Machine-learning estimates, not calculations

Compound, Theory, Remark, Work of separation W_sep [J/m^2]
cubic ZrRu(110)/orthorhombic In4Te3(010), ML-r2SCAN+rVV10, this method failed a lab check: work of separation, 1.2
tetragonal TiAl(110)/defect chalcopyrite ZnAl2Se4(001), ML-r2SCAN+rVV10, this method failed a lab check: work of separation, 1.6
hexagonal Nb2AlC(0001)/cubic HfB12(111), ML-r2SCAN+rVV10, -, 8.3
CsCl-type YbIn(100)/body-centered tetragonal In(101), ML-r2SCAN+rVV10, -, 1.7
tetragonal MgF2(100)/orthorhombic CaBr2(110), ML-r2SCAN+rVV10, -, 0.6
trigonal SrGeTeO6(0001)/tetragonal BaAu2O4(110), ML-r2SCAN+rVV10, -, 1
β-WP2(010)/fcc Co(100), ML-r2SCAN+rVV10, -, 3.1
orthorhombic FeAl3Si2(001)/cubic NiMnSb(100), ML-r2SCAN+rVV10, -, 3.6
Be(0001) on Ga2O3(100) (β-gallia structure), ML-r2SCAN+rVV10, this method failed a lab check: a work of adhesion's change between two substrates, 0.6
cubic MgPd(111)/hexagonal Zr5Si3(0001), ML-r2SCAN+rVV10, -, 3.7
orthorhombic PtSi(101)/tetragonal AgGaS2(110), ML-r2SCAN+rVV10, this method failed a lab check: work of separation, 1.3
monoclinic PbTi3O7(001)/trigonal SrSb2O6(10-11), ML-r2SCAN+rVV10, -, 0.9
cubic Ta3Al2C(110)/tetragonal W5Si3(100), ML-r2SCAN+rVV10, -, 3.7
rhombohedral MoB2(01-12)/trigonal MgCl2(0001), ML-r2SCAN+rVV10, this method failed a lab check: work of separation, 0.5
tetragonal LaCuOS(102)/tetragonal AgInS2(110), ML-r2SCAN+rVV10, -, 0.9
tetragonal ZrAl3(001)/cubic Nb3Sn(100), ML-r2SCAN+rVV10, -, 3.1
TiSi2(010) [Cmcm]/monoclinic ZrS3(001), ML-r2SCAN+rVV10, this method failed a lab check: work of separation, 2.2
Pnma SrNbO3(010) on R32 Ni3Se2(10-11), ML-r2SCAN+rVV10, -, 1.6
bcc Cs(110)/CsCl-type HoHg(100), ML-r2SCAN+rVV10, -, 0.8
orthorhombic Cu2SnTe3(010)/tetragonal CoPt(001), ML-r2SCAN+rVV10, -, 2.2
tetragonal AgInSe2(101)/rock-salt NaI(110), ML-r2SCAN+rVV10, -, 0.3
P63/mmc AuSn(0001) on Pm-3m LaCd(111), ML-r2SCAN+rVV10, -, 3.1
Fm-3m Ag(100) on R-3m RbPrSe2(10-11), ML-r2SCAN+rVV10, this method failed a lab check: work of separation, 0.5
Fm-3m Ag(111) on F-43m CuI(111)B, ML-r2SCAN+rVV10, this method failed a lab check: work of separation, 0.6